Estimated by a model fitted to DFT

Within ML-r2SCAN+rVV10, Si(110) covered by RuTe2(110) is found to have a W_sep of 1.98 J/m2.